Estimates from a network trained on simulations for possibly hypothetical materials (not first-principles results):

[ML-DD-RSH-CAM] P2O3 [P21/c], F on O's site (remark: further charges may be stable): trap level E_t − E_v (+1/0) = 3.10 eV
[ML-hybrid DFT (HSE06)] MgCd3S4 [P-43m, #215], Pd incorporated on the Mg sublattice (remark: further charges may be stable): trap level E_t − E_v (+1/0) = 0.57 eV